{"compound": "film of rhombohedral CaPtF₆(011̄2) on tetragonal Ba₂SnO₄(001)", "method": "ML-r2SCAN+rVV10", "remark": "this method failed a lab check", "ideal work of separation [J m-2]": 0.53}
{"compound": "LaZn deposited on ZnO(0001)", "method": "ML-r²SCAN", "energy per unit interface area [J m-2]": -3.69}
{"compound": "IrTi₃", "space_group": "I4/mmm", "method": "ML-r²SCAN", "shear modulus [GPa]": 58}
{"compound": "amorphous Ge80La11In9 oxide", "method": "ML-r2SCAN+rVV10", "remark": "a learned potential made the glass", "Young modulus [GPa]": 62}
{"compound": "BiPo₃Tm", "space_group": "R3m", "system": "Tm-on-Po antisite, at the allowed chemical potentials that minimize its formation energy", "method": "ML-r2SCAN+rVV10 with HSE06 band edges", "remark": "further charges may be stable", "formation energy (E_F = E_g/2) [eV]": 2.59}
{"compound": "platinum pernitride", "space_group": "Pa3̄", "system": "Ar in an interstitial position, at the allowed chemical potentials that minimize its formation energy", "method": "ML-r2SCAN with HSE06 band edges", "remark": "further charges may be stable", "formation energy (E_F = E_g/2) [eV]": 8.67}
{"compound": "SrPdIn2", "space_group": "Cmcm", "system": "(010) surface", "method": "ML-r2SCAN+rVV10", "E_vac − E_F [eV]": 2.67}
{"compound": "NbO(PO4)", "space_group": "P4/n", "system": "F on O's site", "method": "ML-HSE", "remark": "further charges may be stable", "(0/+1) defect level above the top of the valence band [eV]": 3.72}
{"compound": "ordered BaMg₀.₂₅Zn₀.₇₅", "space_group": "Pmmm", "method": "ML-r²SCAN", "shear modulus [GPa]": 13.1}
{"compound": "amorphous As₃₁Si₈Te₆₁", "method": "ML-r2SCAN+rVV10", "remark": "a learned potential made the glass", "density [g/cm3]": 5.17}
{"compound": "Al(001) in contact with spinel-structured MgGa₂O₄(001)", "method": "ML-r2SCAN+rVV10 with HSE06 band edges", "electron barrier height [eV]": 0.70}
{"compound": "monoclinic Pd₅B₂(201)/cubic CdF₂(110) stack", "method": "ML-r2SCAN+rVV10 with HSE06 band edges", "remark": "this method failed a lab check", "electron barrier height [eV]": 0.81}
{"compound": "Fe₃Ga₃Hg₄Tm₂(101̄2) surface", "space_group": "P6/mmm", "method": "ML-r²SCAN", "E_vac − E_F [eV]": 4.04}
{"compound": "copper molybdate(021) surface", "space_group": "Cmcm", "system": "from the bulk band edges", "method": "ML-r²SCAN", "E_vac − E_VBM [eV]": 7.50}
{"compound": "BInN₂", "space_group": "I4̄2d", "method": "ML-r²SCAN", "optical dielectric constant calculated with r2SCAN": 6.25}
{"compound": "boron sulfide(111̄) surface", "space_group": "C2", "method": "an ML model of the study of adsorption in HSE06+D4 (starting from r2SCAN's structures)", "Cl adsorption energy (HSE06+D4) [eV]": 0.32}